Pt6SiPd [No. 123] was studied in ML-r2SCAN, where its cohesive energy with SOC equals 5.2 eV per atom.

Bi2MgHfO6 [R3] was studied in ML-r2SCAN shifted to the HSE06 gap with spin–orbit coupling, where its ordinary refractive index at 589 nm equals 2.4.

The (001) face of MoF4 (molybdenum tetrafluoride) [No. 139] (from the bulk band edges) was studied in ML-r2SCAN+rVV10, where its electron affinity equals 6.5 eV.

Within ML-r2SCAN, Rb2CuPdF6 [No. 139] is found to have an energy separation to the next conduction band of 1.3 eV.

Within ML-r2SCAN, Ga2RhZn2 [No. 12] is found to have a colour parameter L* of 79.

Co10Bi3O5 [C2/m] was studied in ML-r2SCAN, where its volume magnetization μ0M equals 0.24 T.

Within ML-r2SCAN+rVV10 shifted to the HSE06 gap, LiNb2SeS11 [No. 1] is found to have an α_direct at λ = 589 nm of 1 per μm.

MnFeSe2 [No. 115] was studied in ML-r2SCAN+rVV10 shifted to the HSE06 gap, where its ordinary refractive index at 589 nm equals 3.2.